Estimated by a model fitted to DFT

Formula, Symmetry, Case, Theory, "E_bind (EF at the CBM, > 0 is attractive) [eV]"
cubic CaF₂, "Fm3̄m, #225", Cd-Sn pair (Cd_Ca–Sn_Ca), surrogate HSE06, -0.5